# Output of a DFT surrogate for materials that may not exist

[ML-r2SCAN] lanthanum tungsten nitride (LaWN3) in R3m, (11-23) face: ionization potential = 4.78 eV
[ML-r2SCAN+rVV10] Pb5TeS4 in I4/m, (310) surface: ionization potential = 4.63 eV
[ML-r2SCAN+rVV10] Ho2Mg3Cd9Te3Se12(11-1) surface in C2/c (remark: 4f levels left out): ionization potential = 5.75 eV
[ML-r2SCAN] Al2ZrO5 in Pbam, (201) surface: ionization potential = 6.96 eV